Estimates, from a fitted model

Table. ML-estimated fundamental gap [eV].
La0.02Al0.98Sb (F-43m) 1.59
ScSe1.5O0.5 1.01
Er$_{2}$Si$_{2}$O$_{6.3}$N$_{0.7}$ 6.03
ZnCu$_{2}$(PO$_{3}$)$_{2}$ 3.14
Cd$_{0.96}$Ca$_{0.04}$Te 1.61
Sc$_{2}$Nb$_{2}$Tl$_{4}$S$_{3}$Se$_{11}$ 1.12
Ag2Mn3S4 2.01
Na$_{3}$Li$_{4}$FeSe$_{5}$ 1.61
Hg$_{3}$RhSe$_{4}$Br (P6$_{3}$mc, #186) 1.46
CaP 1.11
Ge$_{0.1}$Pb$_{0.97}$Se$_{0.9}$S$_{0.03}$ 0.30
PrCr$_{0.04}$Bi$_{1.96}$ClO$_{4}$ (P4/mmm, #123) 2.18
Rh$_{2}$SO$_{6}$ 2.16
La3B(SeO)3 2.05
Tb3CuSiS7 2.51
CaPtTeO$_{6}$ (P$\bar{3}$1c, #163) 2.59
Cu$_{3}$Bi$_{4}$Sb$_{1.4}$P$_{0.6}$O$_{14}$ 2.16
Mg(AsO$_{3}$)$_{2}$ 5.14
Be$_{3}$As$_{0.2}$N$_{1.8}$ 3.08
Na$_{3}$GeSe$_{3}$ 2.53
Tl$_{0.55}$Ag$_{0.4}$In$_{0.98}$Cr$_{0.02}$Te$_{2}$ 0.69
Cl$_{0.2}$Br$_{0.8}$ 2.11
Ce$_{2}$Ge$_{2}$O$_{7}$ 3.22
La$_{5}$Tl$_{3}$As$_{2}$S$_{9}$Br$_{6}$ 2.50